Crystal, Space group, Functional, Result
Sc3Se5, C2, ML-r2SCAN, high-frequency dielectric constant ε_∞ (r2SCAN) 8.9
(1 0 -1) Fe surface, Cm, ML-r2SCAN, energy of fluorine adsorption with the regularized-restored SCAN (r²SCAN) functional -1.37 eV